Machine-learning estimates, not calculations

Compound & Functional & Remark & Work of separation W$_{sep}$ [J/m^2] \\
\hline
Pt$_3$Sn(111) bonded to RhSi(001) & estimated r²SCAN+rVV10 & this method has passed no lab check, and failed one on pairs that react & 2.76 \\
antifluorite Ir$_2$P(111) grown on hexagonal Al$_5$C$_3$N(0001) & estimated r²SCAN+rVV10 & this method failed a lab check: work of separation & 1.69 \\
Fm-3m Co2MnSi(110) on R-3c NdAlO3(10-14) & estimated r²SCAN+rVV10 & this method failed a lab check: work of separation & 1.37 \\
orthorhombic BiTi$_8$O$_7$(010) grown on Td-TaIrTe$_4$(001) & estimated r²SCAN+rVV10 & - & 0.81 \\